Learned estimates of DFT results:

[ML-HSE06 + SOC] InₓAl₁₋ₓAs (x = 0.5625)/InAs₁₋ₓPₓ (x = 0.4375) heterostructure on In₀.₃₇₅Al₀.₆₂₅As(001) (remark: this method failed a lab check): conduction band step from In₀.₅₆₂₅Al₀.₄₃₇₅As to InAs₀.₅₆₂₅P₀.₄₃₇₅ = -0.42 eV
[ML-HSE06 + SOC] AlN/In₀.₃₁₂₅Al₀.₁₈₇₅Ga₀.₅N heterostructure on ZnO(0001) (remark: this method failed a lab check): conduction band step from AlN to In₀.₃₁₂₅Al₀.₁₈₇₅Ga₀.₅N = -1.58 eV
[ML-HSE06 + SOC] In₀.₃₁₂₅Ga₀.₆₈₇₅As₀.₇₅Sb₀.₂₅/InₓAl₁₋ₓAs (x = 0.25) heterostructure on In₀.₂₅Al₀.₇₅Sb(001) (remark: this method failed a lab check): conduction band step from In₀.₃₁₂₅Ga₀.₆₈₇₅As₀.₇₅Sb₀.₂₅ to In₀.₂₅Al₀.₇₅As = 0.72 eV
[ML-HSE06 + SOC] GaP₁₋ₓSbₓ (x = 0.625)/CdₓMg₁₋ₓS (x = 0.0625) heterostructure on InP(001) (remark: this method failed a lab check): conduction band step from GaP₀.₃₇₅Sb₀.₆₂₅ to Cd₀.₀₆₂₅Mg₀.₉₃₇₅S = 0.32 eV
[ML-HSE06 + SOC] In0.3125Ga0.6875As0.375Sb0.625/In0.25Al0.1875Ga0.5625Sb on GaSb(001) (remark: this method failed a lab check): conduction band step from In₀.₃₁₂₅Ga₀.₆₈₇₅As₀.₃₇₅Sb₀.₆₂₅ to In₀.₂₅Al₀.₁₈₇₅Ga₀.₅₆₂₅Sb = 0.56 eV
[ML-HSE06 + SOC] InSb/MgS₁₋ₓTeₓ (x = 0.75) heterostructure on InAs(001) (remark: this method failed a lab check): conduction band step from InSb to MgS₀.₂₅Te₀.₇₅ = 0.85 eV
[ML-HSE06 + SOC] AlAs₁₋ₓPₓ (x = 0.8125)/GaAs heterostructure on GaAs(110) (remark: this method failed a lab check): conduction band step from AlAs₀.₁₈₇₅P₀.₈₁₂₅ to GaAs = 0.16 eV
[ML-HSE06 + SOC] Si₁₋ₓGeₓ (x = 0.78125)/Si₁₋ₓGeₓ (x = 0.8125) heterostructure on Si(001) (remark: this method failed a lab check): conduction band step from Si₀.₂₁₈₇₅Ge₀.₇₈₁₂₅ to Si₀.₁₈₇₅Ge₀.₈₁₂₅ = 0.02 eV
[ML-HSE06 + SOC] AlₓGa₁₋ₓSb (x = 0.125)/InₓAl₁₋ₓSb (x = 0.125) heterostructure on GaP₀.₀₆₂₅Sb₀.₉₃₇₅(001) (remark: this method failed a lab check): conduction band step from Al₀.₁₂₅Ga₀.₈₇₅Sb to In₀.₁₂₅Al₀.₈₇₅Sb = 0.24 eV
[ML-HSE06 + SOC] Al₀.₁₂₅Ga₀.₈₇₅As₀.₆₂₅Sb₀.₃₇₅/GaAs₁₋ₓSbₓ (x = 0.6875) heterostructure on InAs(001) (remark: this method failed a lab check): conduction band step from Al₀.₁₂₅Ga₀.₈₇₅As₀.₆₂₅Sb₀.₃₇₅ to GaAs₀.₃₁₂₅Sb₀.₆₈₇₅ = 0.09 eV
[ML-HSE06 + SOC] In0.4375Al0.5625As/In0.5Al0.5As on InP(001) (remark: this method failed a lab check): conduction band step from In₀.₄₃₇₅Al₀.₅₆₂₅As to In₀.₅Al₀.₅As = -0.08 eV
[ML-HSE06 + SOC] GaAs₁₋ₓPₓ (x = 0.25)/InAs₁₋ₓPₓ (x = 0.6875) heterostructure on GaP(001) (remark: this method failed a lab check): conduction band step from GaAs₀.₇₅P₀.₂₅ to InAs₀.₃₁₂₅P₀.₆₈₇₅ = -0.63 eV
[ML-HSE06 + SOC] In₀.₂₅Ga₀.₇₅As₀.₆₈₇₅Sb₀.₃₁₂₅/AlP₁₋ₓSbₓ (x = 0.5625) heterostructure on InP(001) (remark: this method failed a lab check): conduction band step from In₀.₂₅Ga₀.₇₅As₀.₆₈₇₅Sb₀.₃₁₂₅ to AlP₀.₄₃₇₅Sb₀.₅₆₂₅ = 0.45 eV
[ML-HSE06 + SOC] InAs0.75Sb0.25/Cd0.125Mg0.875Se on Ge(110) (remark: this method failed a lab check): conduction band step from InAs₀.₇₅Sb₀.₂₅ to Cd₀.₁₂₅Mg₀.₈₇₅Se = 0.84 eV
[ML-HSE06 + SOC] InₓAl₁₋ₓP (x = 0.6875)/In₀.₁₈₇₅Ga₀.₈₁₂₅As₀.₈₁₂₅P₀.₁₈₇₅ heterostructure on In₀.₇₅Al₀.₂₅As(001) (remark: this method failed a lab check): conduction band step from In₀.₆₈₇₅Al₀.₃₁₂₅P to In₀.₁₈₇₅Ga₀.₈₁₂₅As₀.₈₁₂₅P₀.₁₈₇₅ = -0.56 eV
[ML-HSE06 + SOC] ZnₓMg₁₋ₓTe (x = 0.8125)/ZnₓMg₁₋ₓTe (x = 0.25) heterostructure on Cd₀.₃₁₂₅Mg₀.₆₈₇₅Se₀.₅Te₀.₅(001) (remark: this method failed a lab check): conduction band step from Zn₀.₈₁₂₅Mg₀.₁₈₇₅Te to Zn₀.₂₅Mg₀.₇₅Te = 0.20 eV